Calculated results with some random noise added

Within approximate HSE06, substitutional N on the O site neighboring substitutional Ba on the Hf site (N_O–Ba_Hf) in monoclinic HfO2 [P21/c] is found to have an Ec − ε(2+/-) of 3.32 eV.